Estimates for ideal, clean interfaces

{"compound": "R-3m Ti8C5(0001) on P63/mmc AlTi4N3(0001)", "method": "estimated r2SCAN+rVV10", "W_sep [J/m²]": 6}
{"compound": "C2/m CuAl(001) grown on Fddd SrN6(011)", "method": "estimated r2SCAN+rVV10", "remark": "this method failed a lab check: work of separation", "W_sep [J/m²]": 0.7}
{"compound": "P4mm BaTiO3(100) grown on R-3 BiI3(01-12)", "method": "estimated r2SCAN+rVV10", "W_sep [J/m²]": 0.4}
{"compound": "R-3m Bi(01-12) grown on Fm-3m Ir(110)", "method": "estimated r2SCAN+rVV10", "W_sep [J/m²]": 2.9}
{"compound": "Fm-3m InTe(111) grown on P42/mnm NiF2(110)", "method": "estimated r2SCAN+rVV10", "remark": "this method failed a lab check: work of separation", "W_sep [J/m²]": 0.5}
{"compound": "Pm-3n Nb3Sn(110) on P6/mmm TaB2(10-11)", "method": "estimated r2SCAN+rVV10", "W_sep [J/m²]": 4.4}
{"compound": "P4/mbm Mo3B2(100) grown on I41md TaP(101)", "method": "estimated r2SCAN+rVV10", "W_sep [J/m²]": 4.1}
{"compound": "Fm-3m Ir(111) grown on Fm-3m Ag(110)", "method": "estimated r2SCAN+rVV10", "W_sep [J/m²]": 2.9}
{"compound": "Pmmn Cu3Sn(021) grown on R-3m KPrS2(0001)", "method": "estimated r2SCAN+rVV10", "remark": "this method failed a lab check: work of separation", "W_sep [J/m²]": 0.4}
{"compound": "interface between Pd(001) and rock salt-type MgO(001)", "method": "estimated r2SCAN+rVV10", "remark": "this method failed a lab check: a work of adhesion's change between two substrates", "W_sep [J/m²]": 1}
{"compound": "R-3m KErS2(0001) grown on Fm-3m CdF2(111)", "method": "estimated r2SCAN+rVV10", "W_sep [J/m²]": 0.5}
{"compound": "Pm-3m LiTl(100) grown on I4/mmm NbGa3(001)", "method": "estimated r2SCAN+rVV10", "W_sep [J/m²]": 1.7}
{"compound": "P4/mmm Ba2Nb5O9(001) on F-43m BeTe(100)", "method": "estimated r2SCAN+rVV10", "remark": "this method failed a lab check: work of separation", "W_sep [J/m²]": 1.9}
{"compound": "Pm-3n Mo3Ge(110) grown on Fm-3m Ca(110)", "method": "estimated r2SCAN+rVV10", "W_sep [J/m²]": 2.5}
{"compound": "Cmcm Pd3S(111) on P4/mmm SrNb4O6(001)", "method": "estimated r2SCAN+rVV10", "W_sep [J/m²]": 1.8}
{"compound": "Pbca PdS2(001) on R-3c PrAlO3(01-12)", "method": "estimated r2SCAN+rVV10", "W_sep [J/m²]": 0.9}
{"compound": "Fm-3m Pb(100) grown on P21/m Pt6Si5(001)", "method": "estimated r2SCAN+rVV10", "W_sep [J/m²]": 1.9}
{"compound": "Fd-3m HfMo2(110) on I-4 ZnAl2Se4(100)", "method": "estimated r2SCAN+rVV10", "remark": "this method failed a lab check: work of separation", "W_sep [J/m²]": 1.9}
{"compound": "Fm-3m ThP(100) on R-3m RbPrSe2(10-11)", "method": "estimated r2SCAN+rVV10", "remark": "this method failed a lab check: work of separation", "W_sep [J/m²]": 0.5}
{"compound": "Pnnm FeAs2(101) grown on Fm-3m PbS(100)", "method": "estimated r2SCAN+rVV10", "W_sep [J/m²]": 1}
{"compound": "Pm-3m YPd3(110) grown on Pnma LaScO3(100)", "method": "estimated r2SCAN+rVV10", "remark": "this method failed a lab check: work of separation", "W_sep [J/m²]": 2}
{"compound": "Pnma PdSi(101) grown on P63/mmc Ti2AlC(0001)", "method": "estimated r2SCAN+rVV10", "W_sep [J/m²]": 4.1}
{"compound": "P42/mnm TiO2(101) grown on R-3m CsICl2(01-12)", "method": "estimated r2SCAN+rVV10", "W_sep [J/m²]": 0.4}
{"compound": "interface between TiAl(101) and pseudobrookite-type Ta3N5(011)", "method": "estimated r2SCAN+rVV10", "remark": "this method failed its lab check", "W_sep [J/m²]": 2.4}
{"compound": "Fd-3m Ge(111) grown on Cmcm Al2TiO5(010)", "method": "estimated r2SCAN+rVV10", "W_sep [J/m²]": 1.2}
{"compound": "P63/mmc Ho(0001) on Fdd2 Ba3P4(010)", "method": "estimated r2SCAN+rVV10", "remark": "this method failed a lab check: work of separation", "W_sep [J/m²]": 1.8}
{"compound": "P63/mcm Zr5Ge3(10-10) on Cmcm YGe(010)", "method": "estimated r2SCAN+rVV10", "W_sep [J/m²]": 2.9}
{"compound": "Ce(111) on CaSnO3(001) (orthorhombic perovskite structure)", "method": "estimated r2SCAN+rVV10", "remark": "this method failed a lab check: a work of adhesion's change between two substrates", "W_sep [J/m²]": 3.7}
{"compound": "Pm-3n V3Sn(111) grown on P213 PdGa(111)", "method": "estimated r2SCAN+rVV10", "W_sep [J/m²]": 4.3}
{"compound": "P-3m1 SiTe2(0001) grown on R-3m Ba3V2O8(0001)", "method": "estimated r2SCAN+rVV10", "remark": "this method failed a lab check: work of separation", "W_sep [J/m²]": 0.3}
{"compound": "Im-3m W(110) grown on P63/mmc MoS2(0001)", "method": "estimated r2SCAN+rVV10", "remark": "this method failed a lab check: work of separation", "W_sep [J/m²]": 1.5}
{"compound": "P6/mmm ThNi2(0001) grown on Pnma Cr3C(010)", "method": "estimated r2SCAN+rVV10", "W_sep [J/m²]": 5.5}